* C22H24N4NiO8 [P-1]: ML-HSE06 estimated band gap 3.62 eV
* Li2AgYBr6 [C2]: ML-HSE06 estimated band gap 4.62 eV
* BiGe<sub>2</sub>Sr<sub>2</sub> [Cmmm]: ML-HSE06 estimated band gap 0.00 eV
* Bi<sub>7</sub>INp<sub>7</sub>O<sub>32</sub>Pm [P1]: ML-HSE06 (remark: 4f levels left out) estimated band gap 2.26 eV